Surrogate-model predictions

Task: estimate the surrogate r2SCAN result for Cu migration by the interstitial mechanism in BAs (F-43m) (zinc-blende, charge +2).
Answer: migration enthalpy 1.14 eV

Q: What does ML-predicted HSE06 give for an extra, interstitial sodium atom beside substitutional sulfur on the silicon sublattice in diamond cubic Si?
A: The binding energy (positive if they attract) (between neutral defects) is 0.78 eV.

Q: What does ML-estimated HSE06 give for the Mn_Ga-Mn_Ga pair in wurtzite GaN?
A: The binding energy of the pair in charge state +1 is 0.55 eV.

Task: estimate the ML-estimated HSE06 result for substitutional Ag on the Si site next to B occupying one Si site in zircon (ZrSiO4) (remark: shallow levels aren't counted).
Answer: position of the -1/-2 level above the VBM 1.86 eV

Task: estimate the ML-HSE06 result for the first-neighbour pair formed by F occupying one O site and the Ti-on-Zn substitution in B4 ZnO (remark: shallow levels aren't counted).
Answer: (+3/+2) level measured from the valence band maximum 1.77 eV

Q: What does estimated HSE06 give for Ge on Zr's site next to Na on Zr's site in HfZrO4 (Pc) (an ordered alloy) (remark: shallow levels aren't counted)?
A: The -1/-3 charge-state transition energy above the VBM is 1.8 eV.

Q: What does ML-HSE06 give for a single Ti atom replacing B and Cd substituting for B side by side in bulk hexagonal BN (remark: shallow levels aren't counted)?
A: The position of the +1/0 level above the VBM is 0.96 eV.

Task: estimate the ML-predicted HSE06 result for As on Ga's site next to In on Ga's site in ZB GaAs.
Answer: stabilization energy of the pair in As_Ga(+2) + In_Ga(0) → As_Ga–In_Ga(+2) 0.01 eV

Task: estimate the ML-r2SCAN result for Mn_Si bound to a nearest-neighbour Si vacancy in orthorhombic NiSi.
Answer: migration barrier 1.8 eV

Task: estimate the ML-predicted HSE06 result for a complex of a K_Ga substitution and titanium in place of one gallium atom in β-Ga2O3 (C2/m).
Answer: binding energy in the neutral charge state 2.96 eV

Task: estimate the surrogate HSE06 result for the Sc_Zr-W_Zr complex in monoclinic ZrO2.
Answer: binding energy (positive if they attract) (Fermi level at mid-gap) 0.55 eV

Q: What does surrogate HSE06 give for the interstitial Ag atom [+2] in In0.5Ga0.5As, with In and Ga in alternate (001) planes (the real alloy is mostly random)?
A: The hopping barrier for long-range diffusion is 0.6 eV.

Q: What does ML-estimated HSE06 give for the nearest-neighbour pair of a single P atom replacing Ge and one Ag atom in place of a host Ge atom in hexagonal GeO2?
A: The binding energy (positive if they attract) (Ag_Ge(-3) + P_Ge(+1) → Ag_Ge–P_Ge(-2)) is 2.3 eV.

Task: estimate the ML-estimated r2SCAN result for interstitially diffusing Se, q = +4 in InGaZnO4 (ordered crystalline).
Answer: migration barrier 1.72 eV

Q: What does estimated HSE06 give for the first-neighbour pair formed by F substituting for O and substitutional N on the O site in cuprite Cu2O (remark: shallow levels aren't counted)?
A: The charge transition level (+1/0) below the conduction band minimum is 1.81 eV.

Q: What does ML-predicted HSE06 give for a defect pair of a Mg-on-Si substitution and an interstitial vanadium atom in quartz (SiO₂) (P3₂21) (remark: shallow levels aren't counted)?
A: The (+1/+2) CTL above the VBM is 0.7 eV.

Task: estimate the surrogate HSE06 result for a nearest-neighbor pair of the Si vacancy and Li at a Si site in Si2N2O (Cmc21).
Answer: binding energy for E_F pinned at mid-gap 0.36 eV

Q: What does ML-predicted HSE06 give for a single Li atom replacing Be and the Ga-on-Be substitution on neighbouring sites in wurtzite BeO (P63mc)?
A: The binding energy (positive if they attract) (Ga_Be(+1) + Li_Be(-1) → Ga_Be–Li_Be(0)) is 0.62 eV.

Q: What does ML-predicted HSE06 give for N on O's site next to a vacancy of O in m-HfO2?
A: The charge-conserving binding energy for N_O(-1) + v_O(-1) → N_O–v_O(-2) is -0.17 eV.

Q: What does ML-estimated HSE06 give for B substituting for Si next to Ba substituting for Si in beta-Si3N4 (remark: shallow levels aren't counted)?
A: The thermodynamic charge transition level (-2/-3) from the valence band is 3.37 eV.

Task: estimate the estimated HSE06 result for Zn on Y's site next to interstitial Li in bixbyite Y2O3.
Answer: binding energy of the +2 complex 0.4 eV

Task: estimate the ML-HSE06 result for Ti migration by the interstitial mechanism in SnO (P4/nmm) (tetragonal, charge +1).
Answer: migration barrier 0.99 eV

Q: What does ML-predicted HSE06 give for Fe occupying one Al site adjacent to the Li_Al substitutional defect in wurtzite AlN (remark: shallow levels aren't counted)?
A: The -1/-2 charge-state transition energy above the VBM is 1.94 eV.

Task: estimate the ML-HSE06 result for a single Na atom replacing La as a nearest neighbour of a single Co interstitial in rhombohedral LaAlO3.
Answer: binding energy (Fermi level at mid-gap) 1.33 eV

Q: What does surrogate HSE06 give for the +3 state of P_i in La2O3 (hexagonal)?
A: The migration barrier is 1.85 eV.

Q: What does estimated HSE06 give for a complex of substitutional silver on the aluminum sublattice and zirconium in place of one aluminum atom in α-Al2O3 (remark: shallow levels aren't counted)?
A: The transition level for +2/+1 relative to the VBM is 0.02 eV.

Task: estimate the estimated HSE06 result for a nearest-neighbor pair of interstitial hydrogen and a B_C substitution in diamond.
Answer: binding energy (positive if they attract) (between neutral defects) 3.61 eV

Task: estimate the estimated HSE06 result for Ta at a Ge site beside a Bi_Ge substitution in germanium.
Answer: binding energy, neutral complex from neutral partners 0.32 eV

Q: What does ML-estimated r2SCAN give for the -1 state of diffusing H interstitials in zinc-blende InP?
A: The migration barrier is 1.17 eV.

Q: What does ML-HSE06 give for Ti on Sn's site next to interstitial F in tetragonal rutile SnO2 (remark: shallow levels aren't counted)?
A: The 0/-1 charge-state transition energy above the VBM is 1.24 eV.

Task: estimate the surrogate HSE06 result for a N interstitial beside substitutional Mg on the Si sublattice in 4H-SiC (remark: shallow levels aren't counted).
Answer: transition level above valence band (0/-1) 1.27 eV

Task: estimate the ML-predicted HSE06 result for migration of interstitial Fe in ZnSe (F-43m) (zinc-blende, charge +2).
Answer: diffusion barrier 0.57 eV